Within an ML model of a dielectric-dependent hybrid+SOC, Sr0.5Pb0.5SnO3/Sr0.5Pb0.5Hf0.75Ti0.25O3 on SrZrO3(001) (remark: this method failed a lab check) is found to have a valence band offset ΔEv (positive if lower in Sr₀.₅Pb₀.₅Hf₀.₇₅Ti₀.₂₅O₃) of -0.34 eV.
Within an ML model of a dielectric-dependent hybrid+SOC, the SrGeO₃–NaNbO₃ heterointerface on SrTiO₃(001) (remark: this method failed a lab check) is found to have a valence band offset ΔEv (positive if lower in NaNbO₃) of 0.27 eV.
Within an ML model of a dielectric-dependent hybrid+SOC, the Na₀.₅K₀.₅TaO₃–BaSn₀.₅Zr₀.₅O₃ heterointerface on SrHfO₃(001) (remark: this method failed a lab check) is found to have a valence band offset ΔEv (positive if lower in BaZr₀.₅Sn₀.₅O₃) of 0.49 eV.
the β-AlSc₀.₇₅In₀.₂₅O₃–β-Ga₁.₅Al₀.₅O₃ heterointerface on β-Ga₂O₃(2̄01) was studied in an ML model of a dielectric-dependent hybrid+SOC (remark: this method failed a lab check), where its valence band offset ΔEv (positive if lower in β-Al₀.₅Ga₁.₅O₃) equals -0.07 eV.
PbTiO3/PbSnO3 on La0.5Y0.5ScO3(001) was studied in an ML model of a dielectric-dependent hybrid+SOC (remark: this method failed a lab check), where its valence band offset ΔEv (positive if lower in PbSnO₃) equals 0.56 eV.
Within an ML model of a dielectric-dependent hybrid+SOC, the NaTaO₃–SrSnO₃ heterointerface on NdGaO₃(001) (remark: this method failed a lab check) is found to have a valence band offset ΔEv (positive if lower in SrSnO₃) of 0.28 eV.
the BiScO₃–NaNbO₃ heterointerface on Ba₀.₅Pb₀.₅Zr₀.₅Ge₀.₅O₃(001) was studied in an ML model of a dielectric-dependent hybrid+SOC (remark: this method failed a lab check), where its valence band offset ΔEv (positive if lower in NaNbO₃) equals 0.51 eV.
Within an ML model of a dielectric-dependent hybrid+SOC, the NaSb₀.₂₅Ta₀.₇₅O₃–KSb₀.₅Ta₀.₅O₃ heterointerface on LSAT(001) (remark: this method failed a lab check) is found to have a valence band offset ΔEv (positive if lower in KTa₀.₅Sb₀.₅O₃) of 0.12 eV.